Estimates, from a fitted model

Columns: ML-estimated band gap [eV]; ML-estimated temperature of fusion [K]; ML-estimated formation energy [eV/at.]; ML-estimated bulk modulus [GPa]
Cu₁.₇₆Ag₀.₂₄ZnSnSe₄ is 1.00 1100 -0.48 60
cesium zinc tin sulfide (Cs₂ZnSn₃S₈) is 2.77 1000 -0.88 21.7
tetragonal CrSbYO₄H (P4/mmm, tetragonal) is 1.78 1600 -2.26 100
Sr4SbAsO is 1.41 1700 -1.75 47.9
Li0.25Na0.75ZnN is 1.67 1200 -0.32 92
Tl₄Ge₅S₁₂ is 2.44 800 -0.46 20.8
La4PbS7 is 2.06 1800 -2.12 68
potassium sodium tin antimonide (K₀.₅Na₀.₅SnSb) is 0.47 790 -0.35 24.9
Cs₂MgSe₈Si₃ is 2.90 950 -1.02 18.3
Bi2Se2.5S0.5 is 0.38 980 -0.30 43.0
CdSe₀.₉₈O₀.₀₂ is 1.69 1500 -0.73 53
indium silicide (In₀.₀₆Si₀.₉₄) is 0.82 1300 0.02 88
BO₂ is 6.29 410 -1.97 15.8
rhombohedral iron europium sulfide (Fe₂.₈₅Eu₀.₁₅S₄) (R3̄m, rhombohedral) is 0.42 1300 -0.63 63
orthorhombic YVSe₁.₈S₀.₂O₈ (Aem2, orthorhombic) is 2.69 1000 -2.04 64
Ba₀.₀₃Sn₀.₉₇B₂O₃F₂ is 5.18 980 -2.56 62
LaPO₃ is 5.44 1600 -3.23 102
Pr₂CBr₂ is 0.46 1400 -1.51 35.2
ZnSc₂S₁.₉₂Se₂.₀₈ is 1.65 1700 -1.72 76
CuGeSe3 is 1.39 890 -0.32 33.2
AlAs₀.₈Ge₀.₂O₄ is 5.71 1300 -2.36 45.0
Ca5Bi3O9Br is 3.16 1600 -2.38 61
Nb₃VP₆O₂₅ is 2.74 1200 -2.55 40.0
palladium lead nickel oxide (PdPb₀.₈₄₆Ni₀.₀₉₄O₂) is 1.20 1300 -0.90 81
CrNb₀.₉Sb₀.₁O₄ is 2.43 2000 -2.61 177
HoNi₀.₉₂Sb₀.₉H₀.₁ is 0.34 1700 -0.89 100
FeCoMo3O8 is 1.08 1500 -1.85 153
thallium silver sodium telluride (TlAg₀.₃Na₀.₇Te₂) is 0.70 730 -0.42 23.5
barium tantalum tungsten oxide (Ba₁.₈₈Ta₁₃.₅W₁.₅O₃₂) is 0.99 2000 -2.95 157
ErSeClO₂.₂S₀.₈ is 3.37 880 -2.03 32.7
K₃GaC₆N₆ is 6.92 450 -0.18 13.8
CsSiSbS₅ is 2.59 920 -0.81 17.4